Approximate values from a learned model for materials that may not exist (not simulated directly):

* La2SnO (I41/amd): ML-HSE06 E_f -1.95 eV/atom
* Fm-3m CoSi2(111) on P-3m1 MgI2(0001): ML-r2SCAN+rVV10 with HSE06 band edges (remark: this method failed a lab check) Schottky barrier height for electrons 2.34 eV
* ordered Ta7W0.5Mo0.5 (P4/mmm, #123), Ta–Mo antisite pair, charge: 0: ML-r2SCAN site-exchange energy for two neighboring atoms -0.08 eV
* Au2SOF2 (C2, #5), neutral vacant F site, F-rich chemical potentials: ML-r2SCAN E_form 2.94 eV
* CaNb2O6 (P21/c): ML-r2SCAN isotopically pure average lattice thermal conductivity at 300 K (r2SCAN, BTE) 4.6 W m⁻¹ K⁻¹
* non-crystalline Al0.89Y0.11O1.5: an ML model of a learned potential density 3.25 g/cm3
* non-crystalline Ge9S44Sb47: ML-r2SCAN (remark: a learned potential made the glass) static dielectric constant 22.9
* non-crystalline As21Ge23S11Te45: ML-r2SCAN+D3 (remark: a learned potential made the glass) formation energy E_f 0.04 eV/atom
* H2CuNbS4 (I-4, #82): ML-r2SCAN E_f -0.55 eV/atom
* Cs2KAgCl4 (Cmcm): ML-r2SCAN+rVV10 hole effective mass 4.8 m_0
* Ba3Al2Zn3Co6Si (C2/m): ML-r2SCAN estimated energy gap 0.00 eV
* HScO2 (Pna21): ML-r2SCAN high-frequency relative permittivity 3.64
* Fe2P on a Si(111) substrate: ML-r2SCAN interfacial energy per unit area (γ_int) 1.78 J m⁻²
* Hf3(AsO4)4(O2)2 (P-1), (010) surface, from the bulk band edges: ML-HSE06 E_vac − E_VBM 9.56 eV
* LaNi2Ge2 (P4/nmm): ML-r2SCAN E_f -0.71 eV/atom
* Tl2SrTa2O7 (I4/mmm, #139): ML-r2SCAN hole effective mass 1.44 m_0
* non-crystalline Ge61In39: ML-r2SCAN with HSE06's shift (remark: a learned potential made the glass; this method failed a lab check) estimated Tauc band gap 0.33 eV
* Pr3RhTe4 (Pn-3, #201): ML-r2SCAN hole effective mass 0.80 m_0
* ML SnSe2 supported on Sn(100): ML-r2SCAN+rVV10 with HSE06 band edges (remark: this method failed a lab check) Schottky barrier height for electrons 0.06 eV
* β-Al0.25In0.5Ga1.25O3/β-Al0.75In0.5Ga0.75O3 on β-Ga2O3(010): an ML model of a dielectric-dependent hybrid+SOC (remark: this method failed a lab check) valence band lineup (β-Al0.25In0.5Ga1.25O3 measured from β-Al0.75In0.5Ga0.75O3) 0.10 eV
* La12Al4Br9Cl3 (Fmmm, #69): ML-r2SCAN+rVV10 compression modulus 36.2 GPa
* non-crystalline I7S64Sb17Se12: ML-r2SCAN+D3 (remark: a learned potential made the glass) formation energy E_f -0.02 eV/atom
* Ca2Pd3Bi3 (Pmmm, #47): ML-r2SCAN+rVV10 G 20.6 GPa
* LuV3PSe5 (R-3m, #166): ML-r2SCAN compression modulus 57 GPa